Estimated by a model fitted to DFT

cubic SrCl2(111)/monoclinic Te2O5(10-1) stack | surrogate r2SCAN+rVV10 | work of separation: 0.46 J/m²
orthorhombic PtGe(001)/orthorhombic La3TaO7(001) stack | surrogate r2SCAN+rVV10 (remark: this method failed a lab check: work of separation) | work of separation: 1.55 J/m²
I4/mmm SrGa4(112) on P6/mmm BaAg5(10-10) | surrogate r2SCAN+rVV10 | work of separation: 1.39 J/m²
B27-TiB(001)/orthorhombic Ba2PdF6(100) stack | surrogate r2SCAN+rVV10 (remark: this method failed a lab check: work of separation) | work of separation: 2.37 J/m²
orthorhombic Cu3Ge(100)/orthorhombic TcP3(100) stack | surrogate r2SCAN+rVV10 (remark: this method failed a lab check: work of separation) | work of separation: 2.14 J/m²
hexagonal Zr5Al3C(10-10)/FeB-type ZrGe(110) stack | surrogate r2SCAN+rVV10 | work of separation: 2.88 J/m²
tetragonal Ta2Ni(110)/orthorhombic TaNi3(100) stack | surrogate r2SCAN+rVV10 | work of separation: 5.5 J/m²
fluorite ThO2(111)/trigonal Pd3P2S8(0001) stack | surrogate r2SCAN+rVV10 | work of separation: 0.21 J/m²